{"compound": "FeY2O4", "space_group": "P-1", "system": "(010) surface, from the bulk band edges", "method": "ML-HSE06", "valence band maximum below the vacuum level [eV]": 4.3}
{"compound": "cubic Cu3VS4 (110)/cubic InAs (110)", "method": "ML-r2SCAN+rVV10 with HSE06 band edges", "valence band discontinuity ΔE_v (positive if higher in Cu3VS4) [eV]": -0.3}
{"compound": "(0001) Ni5Cu7 surface", "space_group": "P-3m1", "method": "ML-RPBE", "O adsorption energy (RPBE) [eV]": 0.7}
{"compound": "Bi14Mo5O36", "space_group": "C2", "system": "copper interstitial", "method": "an ML model of the study of a defect (r2SCAN, against HSE06's band edges)", "remark": "further charges may be stable", "ΔH_f of the defect at E_F = E_VBM + E_g/2 in its most favorable growth limit [eV]": 0.9}
{"compound": "monolayer SnSe2 on Bi(0001)", "method": "ML-r2SCAN+rVV10", "energy per unit area to separate the interface into unrelaxed slabs [J m-2]": 0.4}
{"compound": "Ti (0001)/B-terminated W2B (001) interface", "method": "ML-r2SCAN+rVV10", "remark": "this method failed a lab check", "separation work [J m-2]": 5.6}
{"compound": "In2Al3As5", "space_group": "I-4m2", "system": "Zr on In's site, in the growth that favours it most", "method": "ML-r2SCAN+rVV10 with HSE06 band edges", "remark": "further charges may be stable", "ΔH_f (E_F = E_VBM + E_g/2) [eV]": 2.0}
{"compound": "P41212 MgAs4(101) on Fm-3m CaSe(100)", "method": "ML-r2SCAN+rVV10 with HSE06 band edges", "valence band discontinuity ΔE_v (positive if higher in MgAs4) [eV]": 0.9}
{"compound": "Ba3P2Se8", "space_group": "P21/c", "system": "F on Se's site", "method": "ML-r2SCAN+rVV10 with HSE06 band edges", "remark": "further charges may be stable", "(1+/0) CTL above the VBM [eV]": 1.0}
{"compound": "U3Al6TcMo2O26", "space_group": "P-1", "method": "ML-r2SCAN+U", "hole effective mass [m₀]": 7}
{"compound": "amorphous Sb45Ge17Si7Te31", "method": "ML-r²SCAN", "remark": "a learned potential made the glass", "static k value": 34}
{"compound": "(114) Bi3S4Br surface", "space_group": "P42/nmc", "method": "ML-r²SCAN", "surface energy γ [J m-2]": 0.2}
{"compound": "Mg2Co2O7", "space_group": "P-1", "method": "ML-r2SCAN+U", "electron effective mass m* [m₀]": 6}
{"compound": "KNi10Be6PSe2", "space_group": "P4mm", "method": "ML-r²SCAN", "shear modulus μ [GPa]": 44}
{"compound": "MgCr10SiN11", "space_group": "P4mm", "method": "ML-r²SCAN", "heat of formation [eV/atom]": -0.8}
{"compound": "PdBi2–Si (100) interface", "method": "ML-r²SCAN", "interfacial energy [J m-2]": 0.6}
{"compound": "Ca2SnTe3", "space_group": "Immm", "method": "ML-r2SCAN and r2SCAN+rVV10", "high-frequency dielectric constant": 11}
{"compound": "CuNiFeKrS4", "space_group": "P21/c", "method": "ML-r2SCAN+rVV10", "B_0 [GPa]": 55}
{"compound": "interface of LaAlxSc1−xO3 (x = 0.75) with KxNa1−xNbO3 (x = 0.5) (substrate: NdGaO3(001))", "method": "an ML model of a dielectric-dependent hybrid + SOC", "remark": "this method failed a lab check", "valence band discontinuity ΔE_v (positive if higher in LaAl0.75Sc0.25O3) [eV]": 0.0}
{"compound": "LaGaTeO6", "space_group": "P-31c", "system": "at 300 K", "method": "ML-r²SCAN", "lattice thermal conductivity κ_l in the absence of isotopic disorder [W/m·K]": 7}
{"compound": "Zr2Ni–AlGaN2 (000-1) interface", "method": "ML-r2SCAN with HSE06 band edges", "remark": "this method failed a lab check", "n-type barrier height [eV]": 1.4}
{"compound": "Bi(0001) on HfSi(210) (FeB structure)", "method": "ML-r2SCAN+rVV10", "remark": "this method failed a lab check", "separation work [J m-2]": 0.9}
{"compound": "BiInS3", "space_group": "Pnma", "system": "oxygen atom occupying a bismuth lattice site, growth conditions most conducive to defect formation", "method": "ML-r2SCAN+rVV10 with HSE06 band edges", "remark": "further charges may be stable", "ΔH_f (E_F = E_VBM + E_g/2) [eV]": 2.0}
{"compound": "C5H5Br2Hg3", "space_group": "Pbcn", "method": "ML-r2SCAN+rVV10", "hole effective mass [m₀]": 1.4}
{"compound": "K3La3Fe4O20", "space_group": "P-1", "method": "ML-r2SCAN+U", "predicted bandgap energy [eV]": 0.6}
{"compound": "YPd4Sn6", "space_group": "I-42m", "method": "ML-r²SCAN", "heat of formation [eV/atom]": -0.5}
{"compound": "amorphous Sc46Ti42Se12 oxide", "method": "ML-r2SCAN+rVV10", "remark": "a learned potential made the glass", "elastic modulus (E) [GPa]": 115}
{"compound": "(0001) CsK2YV2O8 surface", "space_group": "P-3m1", "method": "ML-r²SCAN", "surface energy γ [J m-2]": 0.4}
{"compound": "Pt2Al3", "space_group": "P-3m1", "method": "ML-PBEsol + SOC", "electrical resistivity at 300 K [μΩ-cm]": 7}
{"compound": "LaCoNi4", "space_group": "P6/mmm", "method": "ML-r²SCAN", "predicted bandgap energy [eV]": 0.0}
{"compound": "ErCrF6", "space_group": "C2221", "method": "ML-r2SCAN+U", "hole effective mass [m₀]": 22}
{"compound": "La6UO12", "space_group": "R-3", "method": "ML-r²SCAN", "B_0 [GPa]": 125}